GaAs0.9375P0.0625/GaAs0.4375P0.5625 on GaP0.6875Sb0.3125(001) by ML-HSE06 + spin-orbit coupling (remark: this method failed a lab check) → VBO (first layer − the second layer) 0.14 eV
junction between InP0.25As0.75 and InSb0.25As0.75, coherently strained to (110)-oriented InAs by ML-HSE06 + spin-orbit coupling (remark: this method failed a lab check) → VBO (first layer − the second layer) -0.40 eV
junction between InP0.5625As0.4375 and AlSb0.1875As0.8125, coherently strained to (001)-oriented InP by ML-HSE06 + spin-orbit coupling (remark: this method failed a lab check) → VBO (first layer − the second layer) 0.03 eV
Al0.5625Ga0.4375As/In0.125Ga0.875As on GaAs(001) by ML-HSE06 + spin-orbit coupling (remark: this method failed a lab check) → VBO (first layer − the second layer) -0.38 eV
GaAs0.5Sb0.5/ZnSe0.375Te0.625 on InP(001) by ML-HSE06 + spin-orbit coupling (remark: this method failed a lab check) → VBO (first layer − the second layer) 0.64 eV
Cd0.9375Mg0.0625S0.125Te0.875/Hg0.5625Mg0.4375Te on CdTe(001) by ML-HSE06 + spin-orbit coupling (remark: this method failed a lab check) → VBO (first layer − the second layer) -0.07 eV
junction between ZnTe and GaSb0.5As0.5, coherently strained to (001)-oriented InP by ML-HSE06 + spin-orbit coupling (remark: this method failed a lab check) → VBO (first layer − the second layer) -0.33 eV
In0.5625Al0.1875Ga0.25As0.5P0.5/GaAs0.125Sb0.875 on InP(001) by ML-HSE06 + spin-orbit coupling (remark: this method failed a lab check) → VBO (first layer − the second layer) -0.99 eV
junction between AlSb0.9375As0.0625 and In0.625Al0.375As0.375Sb0.625, coherently strained to (110)-oriented GaSb by ML-HSE06 + spin-orbit coupling (remark: this method failed a lab check) → VBO (first layer − the second layer) -0.20 eV
junction between Ga0.125In0.875As and GaP0.625As0.375, coherently strained to (001)-oriented In0.25Al0.75As by ML-HSE06 + spin-orbit coupling (remark: this method failed a lab check) → VBO (first layer − the second layer) 0.26 eV
junction between Cd0.75Zn0.25Se and InP, coherently strained to (110)-oriented InP by ML-HSE06 + spin-orbit coupling (remark: this method failed a lab check) → VBO (first layer − the second layer) -0.31 eV
junction between InAs and AlSb0.9375As0.0625, coherently strained to (001)-oriented InP by ML-HSE06 + spin-orbit coupling (remark: this method failed a lab check) → VBO (first layer − the second layer) -0.28 eV
junction between Ga0.625In0.375P and In0.625Ga0.375As0.875Sb0.125, coherently strained to (110)-oriented InP by ML-HSE06 + spin-orbit coupling (remark: this method failed a lab check) → VBO (first layer − the second layer) -0.48 eV
junction between Al0.875Ga0.125As0.0625Sb0.9375 and GaSb, coherently strained to (001)-oriented Al0.5625Ga0.4375Sb by ML-HSE06 + spin-orbit coupling (remark: this method failed a lab check) → VBO (first layer − the second layer) -0.45 eV
In0.5Al0.5P/Si0.6875Ge0.3125 on Si0.8125Ge0.1875(001) by ML-HSE06 + spin-orbit coupling (remark: this method failed a lab check) → VBO (first layer − the second layer) -0.56 eV
junction between GaN and Ga0.9375In0.0625N, coherently strained to (0001)-oriented AlN by ML-HSE06 + spin-orbit coupling (remark: this method failed a lab check) → VBO (first layer − the second layer) -0.13 eV
Al0.875Ga0.125As0.5625P0.4375/Al0.5Ga0.5As0.8125P0.1875 on GaAs(001) by ML-HSE06 + spin-orbit coupling (remark: this method failed a lab check) → VBO (first layer − the second layer) -0.31 eV
InP/AlAs0.5625Sb0.4375 on InAs(001) by ML-HSE06 + spin-orbit coupling (remark: this method failed a lab check) → VBO (first layer − the second layer) -0.28 eV
junction between InP and AlAs, coherently strained to (001)-oriented GaAs by ML-HSE06 + spin-orbit coupling (remark: this method failed a lab check) → VBO (first layer − the second layer) 0.25 eV
junction between Ge0.78125Si0.21875 and In0.375Al0.5Ga0.125As0.9375P0.0625, coherently strained to (001)-oriented GaAs by ML-HSE06 + spin-orbit coupling (remark: this method failed a lab check) → VBO (first layer − the second layer) 0.58 eV
junction between Ga0.1875Al0.8125As and In0.75Al0.125Ga0.125As0.0625P0.9375, coherently strained to (001)-oriented In0.625Al0.375As by ML-HSE06 + spin-orbit coupling (remark: this method failed a lab check) → VBO (first layer − the second layer) 0.12 eV
junction between Ga0.625Al0.375N and Zn0.8125Mg0.1875O, coherently strained to (0001)-oriented GaN by ML-HSE06 + spin-orbit coupling (remark: this method failed a lab check) → VBO (first layer − the second layer) -0.19 eV
junction between Hg0.1875Cd0.25Mg0.5625Te and Cd0.4375Hg0.5625Te, coherently strained to (001)-oriented In0.8125Ga0.1875Sb by ML-HSE06 + spin-orbit coupling (remark: this method failed a lab check) → VBO (first layer − the second layer) -0.55 eV
junction between In0.5625Al0.4375As0.25P0.75 and Ge, coherently strained to (110)-oriented GaAs by ML-HSE06 + spin-orbit coupling (remark: this method failed a lab check) → VBO (first layer − the second layer) -1.03 eV
junction between Zn0.375Cd0.625S0.0625Se0.9375 and Zn0.8125Mg0.1875Se0.8125Te0.1875, coherently strained to (001)-oriented Si0.75Ge0.25 by ML-HSE06 + spin-orbit coupling (remark: this method failed a lab check) → VBO (first layer − the second layer) -0.15 eV
junction between Ga0.3125Al0.6875P and Al0.5Ga0.5As0.25P0.75, coherently strained to (110)-oriented GaAs by ML-HSE06 + spin-orbit coupling (remark: this method failed a lab check) → VBO (first layer − the second layer) -0.21 eV
junction between AlSb0.75As0.25 and AlSb0.6875As0.3125, coherently strained to (001)-oriented AlSb by ML-HSE06 + spin-orbit coupling (remark: this method failed a lab check) → VBO (first layer − the second layer) 0.01 eV
junction between AlP0.4375As0.5625 and Al0.3125Ga0.6875As0.8125P0.1875, coherently strained to (110)-oriented GaAs by ML-HSE06 + spin-orbit coupling (remark: this method failed a lab check) → VBO (first layer − the second layer) -0.49 eV
In0.0625Al0.1875Ga0.75As/GaAs0.5625Sb0.4375 on GaAs(001) by ML-HSE06 + spin-orbit coupling (remark: this method failed a lab check) → VBO (first layer − the second layer) -0.68 eV
junction between Sn and Ge0.5Si0.5, coherently strained to (001)-oriented Si by ML-HSE06 + spin-orbit coupling (remark: this method failed a lab check) → VBO (first layer − the second layer) 0.65 eV
In0.125Al0.6875Ga0.1875P/In0.125Al0.875P on AlAs0.5625P0.4375(001) by ML-HSE06 + spin-orbit coupling (remark: this method failed a lab check) → VBO (first layer − the second layer) 0.11 eV
junction between GaSb0.375As0.625 and Al0.0625In0.9375As, coherently strained to (001)-oriented In0.75Al0.25As by ML-HSE06 + spin-orbit coupling (remark: this method failed a lab check) → VBO (first layer − the second layer) 0.38 eV